crystal; functional; remark; electron barrier height [eV]
Cr3C2 (001) contact on BaAgSb (11-20); ML-r2SCAN+rVV10 with HSE06 band edges; this method failed a lab check; 0.2
NiSb (10-10) contact on CrN (100); ML-r2SCAN+rVV10 with HSE06 band edges; this method failed a lab check; 0.7
RuAl (110) contact on zinc-blende BN (100); ML-r2SCAN+rVV10 with HSE06 band edges; this method failed a lab check; 3.6
B13C2 (0001) contact on KPrS2 (0001); ML-r2SCAN+rVV10 with HSE06 band edges; "this method failed a lab check; 4f levels left out"; 2.9
Im-3m W(110) on Fm-3m K2Se(111), fit 3; ML-r2SCAN+rVV10 with HSE06 band edges; this method failed a lab check; 1.3
Fm-3m LaS(100) on Pnnm OsP2(101); ML-r2SCAN+rVV10 with HSE06 band edges; this method failed a lab check; 0.9
CoGe (100) contact on LaAsTe (101); ML-r2SCAN+rVV10 with HSE06 band edges; this method failed a lab check; 0.2
In (101) contact on InNbO4 (010); ML-r2SCAN+rVV10 with HSE06 band edges; this method failed a lab check; 1.2
Ti5Al2C3 (0001) contact on YAlO3 (110); ML-r2SCAN+rVV10 with HSE06 band edges; this method failed a lab check; 2.7
Fm-3m Co2FeAl(111) on C2/c SrGeO3(11-1); ML-r2SCAN+rVV10 with HSE06 band edges; this method failed a lab check; 0.7
Pd3Te2 (010) contact on MgTe (10-10); ML-r2SCAN+rVV10 with HSE06 band edges; this method failed a lab check; 1.9
Cmcm Y3Ge4(001) on Imma Zn2SnO4(100) [spinel (110)]; ML-r2SCAN+rVV10 with HSE06 band edges; this method failed a lab check; -0.1